Estimates from a network trained on simulations for real and hypothetical materials

At the ML-r²SCAN+rVV10 level, monolayer PtTe2 on RuAl(110) shows a unrelaxed work of separation of 1.86 J/m².